Machine-learned estimates follow: all values approximate what the named method would give, and none is a calculation or measurement. Some random noise has been added.

For a pair made of As on the O site and Ca on the Ga site (AsO–CaGa) in monoclinic Ga2O3, ML-predicted hybrid DFT (HSE06) gives the pairing energy (neutral defects, energy cost of separating the pair) as 0.63 eV.
In ML-predicted DFT (r2SCAN), the solute segregation energy (energy with the dopant at its preferred interface site less that with it in the semiconductor) associated with Na at an interstitial site at the boundary between Si(001) and a film of YAs (remark: an idealized interface) is about -2.2 eV.
The entry for an extra W atom between lattice sites at the interface that Ge(001) forms with ScPd (relaxed from COD 1523179) (remark: an idealized interface) records the ML-predicted DFT (r2SCAN) bulk-to-interface transfer energy (dopant energy at the best interface site minus that in the semiconductor) as -2.84 eV.
This section concerns the (As$_{N}$ + Zn$_{Al}$) complex in 2H-AlN, whose association energy for neutral defects (positive if bound) in ML-predicted hybrid DFT (HSE06) is about 1.24 eV.
For a C_{O}-Cu_{i} pair in α-stannous oxide, ML-predicted hybrid DFT (HSE06) gives the complex binding energy (positive means attraction) for neutral pair from neutral constituents as 1.00 eV.
Next is the Sn-on-Si substitution at the interface of Cd on Si(110) (remark: an idealized interface), where ML-predicted DFT (r2SCAN) puts the energy of segregation (dopant at the optimal interface site minus dopant in the semiconductor) at -0.31 eV.
For an overlayer of NiAl(110) on CoSi2(111) with S at 4.1 atoms per nm² at the buried interface (remark: not checked against measurements), the relaxed work of separation at the ML-predicted DFT (r2SCAN) level of theory is 0.6 J m⁻².
